Values estimated by a neural network for materials that may not exist (not first-principles results)

With ML-r²SCAN, we obtain for CaNi₂As₂ (I4/mmm) a phonon-limited resistivity at 300 K of 25 μΩ cm. Calculations on Er₄GaS₂ (Cmcm) with ML-r²SCAN yield a phonon-limited resistivity at 300 K of 93 μΩ cm. With ML-GGA-PBEsol, we obtain for Ni3InGe2 (P6/mmm) a phonon-limited resistivity at 300 K of 10 μΩ cm. With ML-r²SCAN, we obtain for LiU₃Al₉Si₂Ir₂ (Amm2) a phonon-limited resistivity at 300 K of 94 μΩ cm. Calculations on CaNiSn2 (Cmcm) with ML-PBEsol+SOC yield a phonon-limited resistivity at 300 K of 21 μΩ cm. With ML-r²SCAN, we obtain for Hf₃Al₂Ir₈Ru₈Rh₃ (P6/mmm) a phonon-limited resistivity at 300 K of 54 μΩ cm. With ML-PBEsol+SOC, we obtain for La₂CoPd (Amm2) a phonon-limited resistivity at 300 K of 58 μΩ cm. With ML-r²SCAN, we obtain for Y3Ta3Pb3O10 (Pnma) a phonon-limited resistivity at 300 K of 46 μΩ cm.